Surrogate-model predictions

Task: estimate the estimated r2SCAN result for the 0 state of interstitial Ti in ZnS (F-43m) (zinc-blende).
Answer: migration barrier 1.16 eV

Q: What does estimated HSE06 give for K on the Ga sublattice immediately neighbouring a single F atom replacing O in β-Ga2O3?
A: The binding energy (positive if they attract) (F_O(+1) + K_Ga(0) → F_O–K_Ga(+1)) is 1.03 eV.

Task: estimate the ML-predicted HSE06 result for the In_Sn-Co_i pair in litharge-type SnO.
Answer: binding energy of the +1 complex 0.66 eV

Q: What does ML-HSE06 give for a F interstitial paired with interstitial Li in monoclinic HfO2 (P21/c)?
A: The binding energy (positive if they attract) (between neutral defects) is 4.83 eV.

Task: estimate the ML-HSE06 result for the nearest-neighbour configuration of a vacant Al site and Mn at a site normally held by Al in wurtzite AlN.
Answer: energy lowering upon pairing, Mn_Al(-1) + v_Al(-2) → Mn_Al–v_Al(-3) -0.01 eV

Task: estimate the ML-HSE06 result for a complex of a Cl interstitial and an extra, interstitial Cr atom in rutile TiO2.
Answer: binding energy evaluated at the host's own trapped hole's level 0.13 eV

Task: estimate the ML-HSE06 result for an extra H atom between lattice sites and the Fe interstitial on neighbouring sites in h-BN (P63/mmc).
Answer: fixed-charge binding energy (q = +1) 2.28 eV

Q: What does ML-predicted HSE06 give for Mn_Ge–V_Ge pair carrying total charge +1 in Ge (Fd-3m) (diamond-cubic)?
A: The energy barrier for diffusion (excluding formation) is 1.05 eV.

Q: What does ML-predicted r2SCAN give for diffusing Ge interstitials in the +4 charge state in MgO (rock-salt)?
A: The energy barrier for diffusion (excluding formation) is 2.48 eV.

Q: What does ML-predicted r2SCAN give for Si_int^+2 in GaSb (zinc-blende)?
A: The migration enthalpy is 0.91 eV.

Task: estimate the surrogate HSE06 result for the nearest-neighbour configuration of Be at a site normally held by Zr and F at a site normally held by O in baddeleyite (ZrO2).
Answer: binding energy (positive if they attract) (Be_Zr(+1) + F_O(+1) → Be_Zr–F_O(+2)) 0.33 eV

Q: What does surrogate HSE06 give for magnesium on the indium site beside barium on the indium site in cubic In2O3?
A: The energy gain upon Ba_In(+1) + Mg_In(0) → Ba_In–Mg_In(+1) is 1.29 eV.

Q: What does surrogate HSE06 give for Be on the C sublattice in the first coordination shell of an interstitial Li atom in 4H-SiC (remark: shallow levels aren't counted)?
A: The energy of the 0/-1 transition above the valence band top is 1.02 eV.

Q: What does ML-estimated HSE06 give for a single Cl atom replacing O and one Ag atom in place of a host Al atom on neighbouring sites in α-Al2O3?
A: The energy lowering upon pairing, Ag_Al(-1) + Cl_O(+1) → Ag_Al–Cl_O(0) is 1.39 eV.

Task: estimate the surrogate HSE06 result for Hf on Ga's site next to S on N's site in wurtzite GaN (P63mc).
Answer: binding energy evaluated at mid-gap -0.75 eV

Task: estimate the surrogate HSE06 result for Be substituting for W paired with a V_W vacancy in 2H-WSe2 (P63/mmc).
Answer: equilibrium binding energy at mid-gap 0.97 eV